Predictions of a model fitted to DFT

| compound | method | remark | threshold shift [V] |
|---|---|---|---|
| amorphous SiO<sub>2</sub>–HfO<sub>2</sub> dielectric stack incorporating a layer of W–B–O with cation fractions of 75% W and 25% B | ML-DFT (r2SCAN) | a learned potential made the glass; this method failed a lab check; the HfO2 is largely crystalline | -0.209 |
| SiO<sub>2</sub>/HfO<sub>2</sub> (amorphous, oxide dipole layer with Cs/W = 50/50, Cs + W dose: 10.9×10¹⁴ atoms/cm²) | ML-DFT (r2SCAN) | a learned potential made the glass; this method failed a lab check; the HfO2 is largely crystalline | -1.230 |
| InO_x-inserted amorphous SiO<sub>2</sub>/HfO<sub>2</sub> at a cation dose of 3.6×10¹⁴ cm⁻² | ML-DFT (r2SCAN) | a learned potential made the glass; this method failed a lab check; the HfO2 is largely crystalline | -0.168 |
| amorphous SiO<sub>2</sub>–HfO<sub>2</sub> dielectric stack incorporating a layer of Ra–Th–O with cation fractions of 75% Ra and 25% Th | ML-DFT (r2SCAN) | a learned potential made the glass; this method failed a lab check; the HfO2 is largely crystalline | -0.943 |
| amorphous SiO<sub>2</sub>–HfO<sub>2</sub> dielectric stack incorporating a layer of Mg–Gd–O with cation fractions of 50% Mg and 50% Gd | ML-DFT (r2SCAN) | a learned potential made the glass; this method failed a lab check; the HfO2 is largely crystalline | -0.399 |
| amorphous SiO<sub>2</sub>–HfO<sub>2</sub> dielectric stack incorporating a layer of Ca–Dy–O with cation fractions of 50% Ca and 50% Dy | ML-DFT (r2SCAN) | a learned potential made the glass; this method failed a lab check; the HfO2 is largely crystalline | -0.663 |
| amorphous SiO2/HfO2 with an oxide layer of 50% Ra and 50% Sc | ML-DFT (r2SCAN) | a learned potential made the glass; this method failed a lab check; the HfO2 is largely crystalline | -0.701 |
| amorphous SiO<sub>2</sub>–HfO<sub>2</sub> dielectric stack incorporating a layer of Ag–Y–O with cation fractions of 50% Ag and 50% Y | ML-DFT (r2SCAN) | a learned potential made the glass; this method failed a lab check; the HfO2 is largely crystalline | -0.855 |